Properties predicted by machine learning for materials that may not exist:

compound; space group; theory; result
Co(BF4)2; C2/c; ML-r2SCAN+U+rVV10 and HSE06; high-frequency dielectric constant ε_∞ 1.91
FeTaO4; I4_1md; ML-HSE06; high-frequency dielectric constant ε_∞ 5.29
NbTlV2B2O11; Pbcm; ML-r2SCAN; high-frequency dielectric constant ε_∞ (r2SCAN) 3.89
Rb3MgBr5; C2/m; ML-r2SCAN and r2SCAN+rVV10; high-frequency dielectric constant ε_∞ 2.60
GaO(OH); Pmn21; ML-HSE06; high-frequency dielectric constant ε_∞ 3.49
ordered Ge0.2Si0.8C; P6_3mc; ML-r2SCAN; high-frequency dielectric constant ε_∞ (r2SCAN) 6.69
SrPa2O6; P-31m; ML-r2SCAN; high-frequency dielectric constant ε_∞ 3.88
AlIn2AgTe2Se3; P-1; ML-r2SCAN and r2SCAN+rVV10; high-frequency dielectric constant ε_∞ 7.30
Sr18Gd2Zn3Os6O39; Fmm2; ML-r2SCAN; high-frequency dielectric constant ε_∞ 4.95
CsSbAs; C2/m; ML-HSE06; high-frequency dielectric constant ε_∞ 7.22
Y3Sc2Co3O12; Ia-3d; ML-r2SCAN; high-frequency dielectric constant ε_∞ 5.01
Hg3In2S6; R3; ML-r2SCAN; high-frequency dielectric constant ε_∞ (r2SCAN) 6.95